Estimated by a model fitted to DFT

Crystal  Functional  Remark  Separation work [J m-2]
I4/mmm MoSi2(001) on Fm-3m Pt(111)  ML-predicted r2SCAN+rVV10  -  4.96
Pbcn W2C(111) on Pmc21 AlGaN2(110) [wurtzite (10-10)]  ML-predicted r2SCAN+rVV10  this method failed a lab check: work of separation  2.8